- Cu3Sb2PCl3 (space group P2/c): ML-r2SCAN+rVV10 electron band mass 0.62 m_e
- BaSr3Si2 (space group Pmc21): ML-r2SCAN electron band mass 0.249 m_e
- K2Mg(SeO3)2 (space group R-3m): ML-r2SCAN electron band mass 2.49 m_e
- BaSrCd2Te2Se2 (space group P-1): ML-r2SCAN+rVV10 electron band mass 0.274 m_e
- B18H14O2 (space group P-1): ML-r2SCAN+rVV10 electron band mass 4.5 m_e
- Ag5BiSe4 (space group Immm): ML-r2SCAN electron band mass 0.203 m_e
- RaSiO3 (space group P63/mmc): ML-r2SCAN electron band mass 0.39 m_e
- K2AlF5 (space group Pmmm): ML-r2SCAN electron band mass 0.58 m_e